Estimates, from a fitted model

Columns: ML-estimated band gap E_g [electronvolts]; ML-estimated optical dielectric constant
Ge7Os3Se | 0.54 17.7
Zn₃AgPS₆ | 2.86 5.6
zinc chromium oxide Zn₀.₈₇Cr₀.₁₃O | 3.28 3.81
MgSO₃ | 6.81 2.71
Li2SnMnTe4 | 0.98 7.2
Ca₃Dy₂P₄Se₁₆ | 1.99 6.3
Ag2CdSiS4 | 2.72 5.5
rubidium zinc oxide Rb₂Zn₃O₄ | 3.39 3.30
aluminum thallium tin sulfide Al₂Tl₂SnS₆ | 2.48 5.4
Rb₂AgSb₀.₀₃As₀.₉₇S₄ | 2.14 4.17
NaEuH3 | 1.78 5.0
Si₈Ni₄Pb₂SeS₁₂ | 1.22 9.8
CsSi₂Sb₃O₁₂ | 4.04 3.10
lanthanum sodium sulfide LaNa₃S₃ | 3.26 4.29
Cr3Sb2(SCl4)2 | 1.68 5.0
Ti₀.₈Ge₀.₂O₂ | 3.12 5.6
Sr2TaInTe6 | 0.63 9.5
Ba₂GeTe₄ | 1.07 7.2
HfN₃Ta | 1.70 10.0
monoclinic nickel indium rhodium selenide NiIn₀.₁₂Rh₁.₈₈Se₄ (C2/m, No. 12) | 0.35 18.5
europium indium bismuth sulfide Eu₂InBiS₅ | 1.48 7.7
Sn2GaSe4 | 1.20 10.5
hexagonal Gd₃Mg₀.₅Si₀.₉Ge₀.₁S₇ (P6₃, No. 173) | 2.80 6.3
SbH6N1.95Er0.05F5 | 5.48 2.31